Formula; Symmetry; Theory; Remark; ω_max(Γ) [1/cm]
CoAcS; Pbca, orthorhombic; ML-DFT-r2SCAN; without LO-TO splitting; 308